Machine-learning estimates for known or invented materials (not first-principles results).

We ran ML-DFT-r2SCAN on HfTi₃O₈ in Cm, #8 and found that its cohesive energy is 7.0 eV atom⁻¹. We ran ML-DFT-PBEsol on Nb2InSiAs2 in Aem2 and found that its DOS at the Fermi level is 0.36 per eV per atom. We ran ML-DFT-r2SCAN on Ba5AlAg4 in P4/mmm and found that its plasmonic FOM (−Re ε/Im ε) at 633 nm is 0.0. When CaPdAgSi₂ in I4̄m2, #119 is calculated with ML-DFT-r2SCAN, the wavelength of the reflectance dip is 445 nm. We ran ML-DFT-r2SCAN on Tb₂ZnSn₅TeS₈ in Pnma, #62 and found that its elastic modulus c66 is 26 GPa. We ran ML-r2SCAN+rVV10 and r2SCAN on OS in P2₁2₁2₁, #19 and found that its largest longitudinal piezoelectric stress constant is 0.0 C m⁻². We ran ML-r2SCAN+rVV10 on RbHgSbS3 in Cmcm and found that its electron effective mass me* along the c direction is 0.4 mₑ. We ran ML-DFT-r2SCAN on Sc₄RhNi₃ in I4/mmm, #139 and found that its minimum Drude plasma frequency over polarization directions is 5.3 eV.